Estimates, from a fitted model

# ML-estimated longitudinal sound velocity v_L [mm/μs]; ML-estimated thermal conductivity [W/(m K)]; ML-estimated coefficient of thermal expansion [10⁻⁶/K]; ML-estimated incompressibility [GPa]; ML-estimated Youngs modulus [GPa]
Ga1 W1 Zr1: 5.1, 14.3, 7.5, 163, 220
Al1 Na5 Si2: 5.01, 1.44, 30.0, 27.2, 34.9
Mo0.97Ta0.03: 6.2, 136, 5.3, 263, 329
Sc3.68Cr0.32S3: 6.8, 7.3, 12.5, 102, 139
Cr1 Cu1 O3: 6.7, 4.39, 9.7, 159, 176
F (elemental fluorine): 2.49, 2.33, 44.1, 4.01, 8.9
Br3 K1 Tl2: 2.23, 0.400, 34.8, 16.0, 18.3
Co1 P1 Ti1: 7.7, 11.1, 9.4, 201, 313
Au3 Cd1 Mg1 Y4: 3.67, 11.2, 13.9, 79, 77
Ca3 Cr2 O12 Sn3: 6.9, 3.61, 8.6, 157, 200
V2InC: 6.2, 28.4, 9.6, 167, 233
La0.92Sc0.08Bi: 3.36, 1.74, 11.5, 56, 71